Estimates, from a fitted model

Columns: ML-estimated band gap [electron-volts]; ML-estimated compression modulus [GPa]; ML-estimated hardness [HV]
Sr10Ho2TiN10: 1.80 77 518
Si0.92Ge0.08O2: 7.89 44.7 1100
SrMn0.8Co0.2O3: 1.53 136 900
Tm2InBiO6: 3.06 139 731
GeAsPd: 0.73 115 601
BaMg2AlN3: 2.96 104 900
MgPt0.2Ti1.8As2O10: 2.72 105 748
P63mc NaGeP: 1.22 43.5 360
BaYb2O4: 4.36 119 754
AlN0.97P0.03: 5.73 205 1800
CeTl2P1.92As0.08S7: 2.33 27.5 140
Cr2CuSe2O6: 2.41 73 678
Zn3.51GaSn1.49O7: 3.02 129 650
Hg0.5Cd0.5S: 1.60 56 100
La0.4Ga0.6As: 0.40 77 490
Ba0.5Ca0.5Tm2O4: 5.42 127 800
CsFe3S5: 0.83 24.5 170
SrCeCuS3: 1.89 58 260
Cu2Sn0.69Si0.31S3: 1.35 75 310
Cs2Ag0.97Li0.03BiBr6: 2.14 23.7 75
Pnma Sm2.4Yb0.6Si2ClO8: 3.75 125 900
Ag3SBr0.9I0.1: 1.06 44.3 51
MgHgSnS4: 2.23 50 210
NaAlP2S6: 3.29 23.2 240